Surrogate-model predictions for known or invented materials (not first-principles results):

monolayer WSSe (S side down) on Zn(0001) by ML-r2SCAN+rVV10 with HSE06 band edges (remark: this method failed a lab check) → φ_Bn 0.37 eV